Within ML-r²SCAN, tetragonal GePbCo2F8 (I-4) is found to have an estimated band gap of 2.30 eV.